monoclinic As4Ba8SeTe(20-1) slab (space group Cc, no. 9)
functional: ML-r²SCAN+rVV10
surface energy: 0.64 J m-2

orthorhombic BaGaPtZn2 (space group Imm2, no. 44)
functional: ML-r²SCAN
plasma energy: 4.69 eV

HfRu on Ge(111)
functional: ML-r²SCAN with HSE06 band edges
remark: this method failed a lab check
n-type Schottky barrier: 0.50 eV

RbEu(SO4)2 (space group P-1)
functional: ML-r²SCAN
static dielectric constant κ: 8.5